Estimated by a model fitted to DFT

compound	method	remark	work of separation [J/m²]
Ni3S2(01-12)/KYS2(0001) stack	ML-predicted r2SCAN+rVV10	this method failed a lab check: work of separation	0.5
P6/mmm ScB2(10-11) on I-42d CuPN2(100)	ML-predicted r2SCAN+rVV10	this method failed a lab check: work of separation	2.9
Ca2PI(0001)/KCl(100) stack	ML-predicted r2SCAN+rVV10	-	0.1
HfSe2(0001)/Mg2Sn(111) stack	ML-predicted r2SCAN+rVV10	-	0.6
Fm-3m LaH2(111) on Pnma NiGe(101)	ML-predicted r2SCAN+rVV10	-	2.2
In(110)/Cu3Ge(001) stack	ML-predicted r2SCAN+rVV10	-	1.7
Pmmn Cu3Al(001) on Pmmn Cu3Ge(001)	ML-predicted r2SCAN+rVV10	-	3
In(101)/MoSi2(110) stack	ML-predicted r2SCAN+rVV10	-	1.7
LaCuO3(01-12)/Nb3Te(100) stack	ML-predicted r2SCAN+rVV10	-	7.5
TmMg(100)/Pm(0001) stack	ML-predicted r2SCAN+rVV10	-	2
Ba2MgWO6(100)/Ba2ZnO3(001) stack	ML-predicted r2SCAN+rVV10	-	2
Mo2C(010)/Si2N2O(110) stack	ML-predicted r2SCAN+rVV10	this method failed a lab check: work of separation	2.9